Calculated results with some random noise added

crystal, system, method, transition level above valence band (+2/+1) [eV]
wurtzite GaN, F on the N sublattice next to Mn at a site normally held by Ga, approximate HSE06, 0.4